Machine-learning estimates, not calculations

Crystal  Method  Remark  Work of separation [J/m²]
silver (111) coating on rock salt-type zirconium carbide (001)  ML-predicted r²SCAN+rVV10  this method has passed no lab check, and failed one on pairs that react  1.57
P4/mmm TiAlN2(110) [rock salt (100)] on Pm-3m NiAl(110)  ML-predicted r²SCAN+rVV10  -  1.73
aluminum (001) coating on anti-anatase-type dimolybdenum nitride (100)  ML-predicted r²SCAN+rVV10  this method has passed no lab check, and failed one on pairs that react  2.86
tetragonal CoPt (001)/cubic FeNi₃ (100) stack  ML-predicted r²SCAN+rVV10  -  4.94